# Machine-learning estimates for known or invented materials (not first-principles results)

ML-r2SCAN with HSE06's shift run on glassy 40SiO2–25.9ZrO2–25.9BaO–8.1Y2O3 (mol%) (remark: a learned potential made the glass; this method failed a lab check) finished: estimated optical band gap (Tauc) = 5.67 eV
ML-r2SCAN with HSE06's shift run on glassy 45Ta2O5–26SiO2–21.4TiO2–7.6Ga2O3 (mol%) (remark: a learned potential made the glass; this method failed a lab check) finished: estimated optical band gap (Tauc) = 4.54 eV
ML-r2SCAN with HSE06's shift run on amorphous Al15Si15Se70 (remark: a learned potential made the glass; this method failed a lab check) finished: estimated optical band gap (Tauc) = 2.11 eV
ML-r2SCAN with HSE06's shift run on amorphous Si90Fe7Al3 oxynitride with 72% N (remark: a learned potential made the glass; this method failed a lab check) finished: estimated optical band gap (Tauc) = 4.11 eV
ML-r2SCAN with HSE06's shift run on glassy Si0.56P0.44O0.888N0.888 (remark: a learned potential made the glass; this method failed a lab check) finished: estimated optical band gap (Tauc) = 5.21 eV
ML-r2SCAN with HSE06's shift run on amorphous Al33Se25S42 (remark: a learned potential made the glass; this method failed a lab check) finished: estimated optical band gap (Tauc) = 2.88 eV
ML-r2SCAN with HSE06's shift run on amorphous Ag31Sb8Te36Se25 (remark: a learned potential made the glass; this method failed a lab check) finished: estimated optical band gap (Tauc) = 0.52 eV
ML-r2SCAN with HSE06's shift run on glassy Ge0.54Sr0.46O0.631N0.606 (remark: a learned potential made the glass; this method failed a lab check) finished: estimated optical band gap (Tauc) = 3.22 eV